# Predictions of a model fitted to DFT for known or invented materials

Within ML-r²SCAN with hybrid band edges, amorphous Dy0.8Hf0.2O1.6 on GaN (remark: a learned potential made the glass; this method failed a lab check; 4f levels left out) is found to have an electron barrier of 1.44 eV.

amorphous Ti0.7In0.3O1.85 on Ge was studied in ML-r²SCAN with hybrid band edges (remark: a learned potential made the glass; this method failed a lab check), where its electron barrier equals 1.19 eV.

a-V0.8Al0.2O2.3 on top of SiGe3 was studied in ML-r²SCAN with hybrid band edges (remark: a learned potential made the glass; this method failed a lab check), where its electron barrier equals 0.81 eV.

Within ML-r²SCAN with hybrid band edges, a-Si0.9Al0.1O1.95 on top of Ga2AsSb (remark: a learned potential made the glass; this method failed a lab check) is found to have an electron barrier of 4.12 eV.

a-Hf0.6Si0.4O2 on top of monolayer MoS2 was studied in ML-r²SCAN with hybrid band edges (remark: a learned potential made the glass; this method failed a lab check), where its electron barrier equals 2.45 eV.

a-ZnO0.61N0.26 on top of 4H-SiC was studied in ML-r²SCAN with hybrid band edges (remark: a learned potential made the glass; this method failed a lab check), where its electron barrier equals -1.80 eV.

Within ML-r²SCAN with hybrid band edges, a-Ga0.8Si0.2O1.16N0.29 on top of Si (remark: a learned potential made the glass; this method failed a lab check) is found to have an electron barrier of -0.15 eV.

a-Sc0.9Ru0.1O1.55 on top of Si was studied in ML-r²SCAN with hybrid band edges (remark: a learned potential made the glass; this method failed a lab check), where its electron barrier equals 1.04 eV.